compound  theory  unrelaxed work of separation [J/m²]
1L-InSe contacted by IrO2 (110)  ML-r2SCAN+rVV10  0.65
monolayer α-In2Se3 (tetrahedral In down) on VSe2  ML-r2SCAN+rVV10  0.24
1L-BiOBr contacted by AuIn2 (111)  ML-r2SCAN+rVV10  0.28
1L-h-BN contacted by In (101)  ML-r2SCAN+rVV10  0.30